Rough figures, taken from calculations and perturbed at random.

Based on approximate HSE06+SOC, the valence band offset (InP relative to In0.75Al0.25As) for the InP–Al0.25In0.75As heterointerface, strained to InAs0.6875P0.3125 (001) is estimated at -0.38 eV.
For interstitial sodium (Na_i) diffusion in wurtzite aluminum nitride (P63mc, singly positive) (remark: r2SCAN's barrier changed by +0.40 eV from the smaller supercell to the larger, so it may not be converged in the cell's size), approximate DFT-r2SCAN gives the energy barrier for migration within the (0 0 1) plane as about 1.07 eV.
Approximate DFT-r2SCAN segregation energy relative to bulk silicon for an interstitial Na atom at the Si0.75Ge0.25-on-Si(110) interface (1.19·10¹⁴ at./cm²) (remark: the alloy is an ordered stand-in): -0.04 eV.
In this work, the segregation energy E_seg from the Al0.5Ga0.5As interior for the Sc-for-Al or Sc-for-Ga substitution at the heterointerface of Al0.5Ga0.5As on (001)-oriented GaAs (1.56·10¹⁴ at./cm²) at the approximate DFT-r2SCAN level is 0.1 eV.
What does approximate DFT-r2SCAN give for the most negative segregation energy of Fe solute in hcp Co at 500 K? about -0.22 eV.
Next is the Σ3(111) iridium grain boundary with hydrogen in interstice 1 and carbon replacing the host atom at the tight site, where approximate r2SCAN (Ansatz, relaxing) puts the GB segregation energy E_seg per defect at -0.98 eV.
For the Y impurity in Ni at T = 550 K, the approximate DFT-r2SCAN grain boundary segregation free energy is -1.8 eV.
In this work, the binding energy of the complex (> 0 is attractive) for B_Si[0] + Si_N[2+] → (B_Si-Si_N)[2+] for the Si_N-B_Si complex in beta-silicon nitride (remark: B_Si–Si_N can rearrange into a lower defect) at the approximate PBE0 level is about 3.9 eV.
The approximate DFT-HSE06 segregation energy E_seg from the InP interior for the Se-for-As or Se-for-P substitution at the heterointerface of In0.5Al0.5As on (001)-oriented InP (1.43·10¹⁴ at./cm²) is -0.03 eV.
System: the amorphous La2O3–Ga2AsP interface (remark: a learned potential made the glass; this method failed its lab check); functional: approximate r2SCAN with hybrid band edges; electron injection barrier: 1.3 eV.
Result for the V_O-La_Al complex in alpha-aluminum oxide (R-3c), approximate DFT-HSE06 level, charge-state transition level (-/0) under the CBM: about 1.31 eV.
Applied to the C-for-Ge substitution at site 4 in plane 1 of the a-Ti0.33(Si,Ge)0.67-on-Si0.5Ge0.5 contact (coordination 2 Ti + 2 Ge + 1 Si, sample 2), approximate r2SCAN (VASP, relaxed) gives the change in electron Schottky barrier height as -0.11 eV.
If you need the segregation energy relative to bulk germanium for F as an interstitial at the interface of Ge on Si(001) (1.69×10¹⁴ per cm²), approximate DFT-HSE06 gives -0.12 eV.
Checked the approximate PBE0 charge-state transition level (0/2+) referenced to the VBM for the N_i-H_i complex in monoclinic hafnia (P21/c) (remark: H_i–N_i can rearrange into a lower defect) and got 2.4 eV.
Question: For C in place of Ge or Si at the interface of Ge on Si(111) (0.65×10¹⁴ per cm²), what is the segregation energy relative to bulk germanium in approximate DFT-r2SCAN? Answer: about -0.18 eV.
This section concerns migration of the Re_W–V_W pair in bcc tungsten (Im-3m) (remark: The final single points moved r2SCAN's barrier by +0.27 eV, so it depends on the k-points, or on which electronic state a run finds), whose binding energy between a solute atom and a vacancy (positive if favourable) in approximate DFT-r2SCAN is about 0.14 eV.
The approximate DFT-HSE06 prediction for the change in the band discontinuities (GaP minus silicon) of substitutional Sn on the Si site at the GaP/Si(001) interface (1.69·10¹⁴ at./cm²) is 0.0 eV.
